Learned estimates of DFT results for possibly hypothetical materials (not simulated directly):

| compound | symmetry | system | theory | remark | result |
|---|---|---|---|---|---|
| Pt(100)/IrP<sub>3</sub>(100) contact | - | - | ML-r²SCAN+rVV10 with HSE06 band edges | this method failed a lab check | electron barrier 1.12 eV |
| Pd2(SO3)2(SO4) | P2/c | - | ML-r²SCAN and r²SCAN+rVV10 | - | electronic permittivity 3.74 |
| LaScO3 | R3c | - | ML-r²SCAN | - | electronic permittivity 4.66 |
| orthorhombic Li<sub>7</sub>N<sub>2</sub>Br | Cmmm, no. 65 | - | ML-r²SCAN+D4 | - | bulk modulus 42.4 GPa |
| tetragonal CuLaSrN<sub>2</sub> | P4mm, no. 99 | neutral N monovacancy, μ_N at the N-rich limit | ML-r²SCAN | - | formation energy 2.02 eV |
| Y2FeOs3Al4 | P-4m2 | neutral Y vacancy, Y-rich | ML-r²SCAN | - | formation energy 4.35 eV |
| rhombohedral BaNb<sub>2</sub>O<sub>11</sub>P<sub>2</sub> | R-3c, no. 167 | - | ML-r²SCAN | without LO-TO splitting | highest zone-center phonon 1163 cm⁻¹ |
| tetragonal In<sub>6</sub>RhCa | P4/mmm, no. 123 | - | ML-r²SCAN | - | formation energy -0.37 eV per atom |